ML-RPBE predicts that a (111)-oriented surface of Ag-Cu compound AgCu<sub>3</sub> [Pm-3m] has an E<sub>ad</sub> of H using RPBE of -0.08 eV. ML-r2SCAN predicts that a neutral Ni vacancy in iron nickel antimonide (FeNiSb<sub>6</sub>) [Pn-3] (μ_Ni at the Ni-rich limit) has an energy of formation of 2.34 eV. ML-r²SCAN+rVV10 gives P4/nmm CuMnAs(001) grown on P6<sub>3</sub>mc ZnO(11-20) (remark: this method failed a lab check) a work of separation (WoS) of 1.97 J m⁻². ML-r²SCAN+rVV10 gives Fm-3m Ag(100) grown on I4<sub>1</sub>22 CdAs<sub>2</sub>(110) (remark: this method failed a lab check) a work of separation (WoS) of 1.17 J m⁻². ML-r2SCAN predicts that B2Ge2O7 [P-1] (remark: without LO-TO splitting) has a top zone-centre optical mode of 1210 1/cm. ML-r²SCAN on a learned potential's paths gives diffusion of interstitial Na in sodium lithium bismuth oxide (Na<sub>3</sub>LiBi<sub>4</sub>O<sub>12</sub>) [P2<sub>1</sub>/m] (ion charge: 2, path: the easiest) a migration energy of 0.45 eV. ML-r2SCAN gives the Sc–Bi antisite pair in bismuth scandium oxide (BiSc<sub>3</sub>O<sub>6</sub>) [Pbcm] (charge: 0) an energy required to interchange two atoms on nearby lattice sites of 1.54 eV. ML-r2SCAN predicts that a (105)-oriented surface of Sr<sub>2</sub>Ag<sub>2</sub>CoO<sub>2</sub>Se<sub>2</sub> [I4/mmm] (from the bulk band edges) has a valence band maximum below the vacuum level of 4.41 eV. ML-r²SCAN+rVV10 predicts that Fd-3m MgAl<sub>2</sub>O<sub>4</sub>(110) grown on Imma Zn<sub>2</sub>SnO<sub>4</sub>(100) [spinel (110)] (remark: this method failed a lab check) has a work of separation (WoS) of 2.41 J m⁻². ML-r2SCAN gives a (0001)-oriented surface of Zr<sub>5</sub>Ge<sub>3</sub>N [P6<sub>3</sub>/mcm] an electron work function of 3.18 eV. ML-r2SCAN predicts that the Ag–Cd antisite pair in Ag<sub>2</sub>CdGeS<sub>4</sub> [Pmn2<sub>1</sub>] (charge: 0) has an energy required to interchange two atoms on nearby lattice sites of 0.21 eV. ML-HSE06 gives sodium hafnium arsenide (Na<sub>8</sub>HfAs<sub>4</sub>) [Fd-3m] an estimated band gap of 1.94 eV. ML-r²SCAN+rVV10 with HSE06 band edges predicts that Fm-3m BaTe(100) covered by I4/m Ti<sub>5</sub>Te<sub>4</sub>(110) (remark: this method failed a lab check) has a φ<sub>Bn</sub> of 0.66 eV. an ML model of a dielectric-dependent hybrid + SOC gives a Na<sub>0.5</sub>K<sub>0.5</sub>TaO<sub>3</sub>/PbTiO<sub>3</sub> heterostructure (substrate: KNbO<sub>3</sub>(001)) (remark: this method failed a lab check) a conduction band lineup (PbTiO<sub>3</sub> measured from K<sub>0.5</sub>Na<sub>0.5</sub>TaO<sub>3</sub>) of -0.26 eV. ML-r²SCAN+rVV10 predicts that LiErAg<sub>2</sub>Bi<sub>2</sub>Te<sub>6</sub> [P-1] has an incompressibility of 40.6 GPa. ML-r2SCAN predicts that bismuth platinum fluoride (BiPtF<sub>7</sub>) [P2<sub>1</sub>/c] has an electron effective mass m* of 1.77 m0. ML-r²SCAN+rVV10 gives RaBa(O<sub>2</sub>)<sub>2</sub> [P4/nmm] an estimated band gap of 2.70 eV. ML-r2SCAN predicts that gadolinium gold aluminum silicide (Gd<sub>2</sub>AuAl<sub>6</sub>Si<sub>4</sub>) [R-3m] has a bare plasma frequency ω<sub>pl</sub> of 3.85 eV. ML-RPBE predicts that a (01-12)-oriented surface of V<sub>2</sub>Cr<sub>4</sub>Ag<sub>2</sub>Te<sub>12</sub>Au [R-3m] has an E<sub>ad</sub> of H using RPBE of 0.23 eV. ML-HSE06 + SOC predicts that a GaSb<sub>0.875</sub>As<sub>0.125</sub>/Al<sub>0.125</sub>Ga<sub>0.875</sub>As<sub>0.8125</sub>Sb<sub>0.1875</sub> heterostructure (substrate: In<sub>0.425</sub>Ga<sub>0.575</sub>As(001)) (remark: this method failed a lab check) has a conduction band lineup (Al<sub>0.125</sub>Ga<sub>0.875</sub>As<sub>0.8125</sub>Sb<sub>0.1875</sub> measured from GaAs<sub>0.125</sub>Sb<sub>0.875</sub>) of -0.39 eV. ML-r²SCAN+rVV10 with HSE06 band edges predicts that Al<sub>3</sub>Sc(111) bonded to SrF<sub>2</sub>(111) has a φ<sub>Bn</sub> of 2.60 eV. ML-r2SCAN gives amorphous W37Ag37In26 oxide (remark: a learned potential made the glass) a static k value of 15.4. ML-r²SCAN+rVV10 predicts that Fm-3m Yb(100) grown on P4/nmm CaHI(001) (remark: this method failed a lab check) has a work of separation (WoS) of 0.28 J m⁻². ML-r²SCAN+rVV10 with HSE06 band edges predicts that AgMg(110) bonded to β-gallia-type Ga<sub>2</sub>O<sub>3</sub>(100) has a φ<sub>Bn</sub> of 0.12 eV. ML-HSE06 + SOC gives Al0.8125Ga0.1875N/AlSb on GaN(0001) (remark: this method failed a lab check) a conduction band lineup (AlSb measured from Al<sub>0.8125</sub>Ga<sub>0.1875</sub>N) of -0.77 eV. ML-r2SCAN predicts that Cu<sub>3</sub>Be/a-ZrO<sub>2</sub> (remark: a learned potential made the glass) has an unrelaxed work of separation of 1.90 J m⁻². ML-r2SCAN predicts that MnSi<sub>10</sub>C<sub>12</sub> [Fmm2] has a static ε<sub>r</sub> of 11.1. ML-r²SCAN with HSE06 band edges predicts that interstitial O in PtPb4W3O16 [C2/m] (in the growth that favours it most) (remark: further charges may be stable) has a midgap formation energy of 1.23 eV. ML-r²SCAN+rVV10 with HSE06 band edges gives 1L-α-In<sub>2</sub>Se<sub>3</sub> (octahedral In down)/NbS<sub>2</sub> (remark: this method failed a lab check) a φ<sub>Bn</sub> of 0.71 eV. ML-r²SCAN+rVV10 with HSE06 band edges gives V(110) bonded to InTaO<sub>4</sub>(010) a φ<sub>Bn</sub> of 1.08 eV. ML-r²SCAN+rVV10 gives the Bi-Ag-Au compound Bi<sub>4</sub>AgAu [C2/c] a formation energy from the elements of 0.10 eV atom⁻¹. ML-r²SCAN+U predicts that Ni<sub>2</sub>WO<sub>4</sub>(O<sub>2</sub>) [Pc] has an incompressibility of 147 GPa.